Output of a DFT surrogate (not calculations)

Hf3Si2 on Ga2AsP(001)
functional: ML-r2SCAN
γ_int: 0.5 J/m2

1L-BiOBr on a tantalum(111) electrode
functional: ML-r²SCAN+rVV10
work of separation without relaxation: 0.8 J/m2

Cr5InSe8 (space group C2/m, no. 12)
functional: ML-r2SCAN
average electron effective mass: 1.5 m_e

GaAg4Cu3 (space group Pmma, no. 51)
functional: ML-r2SCAN
heat of formation: 0.0 eV atom⁻¹

AgP3Se6 (space group C2, no. 5), (10-1) surface plane
functional: ML-RPBE
E_ads(H) from RPBE: 0.3 eV

GaCo3Ir2 (space group P-3m1, no. 164)
functional: ML-r2SCAN
remark: without LO-TO splitting
top zone-centre optical mode: 262 cm⁻¹

MoKIn2F6 (space group Fm-3m, no. 225)
functional: ML-r²SCAN+U and HSE06
ε_∞: 3.0

Zr2RhPt (space group P4/mmm)
functional: ML-r2SCAN
estimated E_gap: 0.0 eV

amorphous Hf0.46Ti0.29W0.25O2.25
functional: ML-r²SCAN with HSE06's shift
remark: a learned potential made the glass; this method failed a lab check
estimated Tauc bandgap E_g: 4.1 eV

CdMg3N (space group Pm-3m, no. 221), (110) surface plane
functional: ML-r2SCAN
work function Φ: 3.3 eV

MgGeAs2 (space group I-42d, no. 122), As self-interstitial
functional: ML-HSE06
remark: further charges may be stable
charge-state transition level (1+/0) referenced to the VBM: 0.6 eV

LaBaP (space group P4/nmm, no. 129)
functional: ML-r²SCAN+rVV10
estimated E_gap: 0.0 eV